Crystal & Theory & Remark & Hole barrier from the first layer into the second [eV] \\
\hline
KNb$_x$Sb$_{1-x}$O$_3$ (x = 0.25)/YLuO$_3$ on a (001) SrZr$_{0.25}$Sn$_{0.75}$O$_3$ substrate & an ML model of a dielectric-dependent hybrid + spin-orbit coupling & this method failed a lab check & -0.80 \\
β-Al0.75Ga1.25O3/β-In0.5Ga1.5O3 on β-Ga2O3(001) & an ML model of a dielectric-dependent hybrid + spin-orbit coupling & this method failed a lab check & -0.18 \\